Estimates, from a fitted model

Yes — the room-temperature ML-estimated elastic constant C44 of ZrIn2As2S10 is 30 GPa.

Yes — the room-temperature ML-estimated elastic constant C44 of Sm2Ni1.93Be0.96Zn0.04 is 30 GPa.